Values estimated by a neural network for known or invented materials:

At the ML-DD-RSH-CAM with spin-orbit coupling level, Fe8Tl5S10 in I4/m shows an estimated band gap of 1.31 eV. According to ML-HSE06 hybrid DFT, AsIF4 in Immm has an estimated band gap of 3.16 eV. At the ML-HSE06 hybrid DFT level, InCsRb2O3 in Cmme shows an estimated band gap of 3.39 eV. At the ML-HSE06 hybrid DFT level, SrYZn in P2/m shows an estimated band gap of 0.00 eV. At the ML-HSE06 hybrid DFT level, Sm2O3 in Ia-3 (remark: 4f levels left out) shows an estimated band gap of 5.26 eV. At the ML-HSE06 hybrid DFT level, Sr2Ir2O7 in Fd-3m shows an estimated band gap of 0.00 eV. According to ML-HSE06 hybrid DFT, RbBSe2 in P21/m has an estimated band gap of 3.02 eV. At the ML-GW (G₀W₀@r²SCAN) level, CrMnSm2O6 in P21/c (remark: 4f levels left out) shows an estimated band gap of 2.00 eV.